Values estimated by a neural network for materials that may not exist (not simulated directly)

Calculations on La4GaSbN in Cmcm, #63 with ML-r2SCAN+rVV10 yield a product of bulk resistivity and mean free path (ρ0λ) along the optimal axis of 26.9 ×10⁻¹⁶ Ω m².

Calculations on Mg3Au2Ag in Cmmm, #65 with ML-r2SCAN yield a Debye velocity of 2.15 km/s.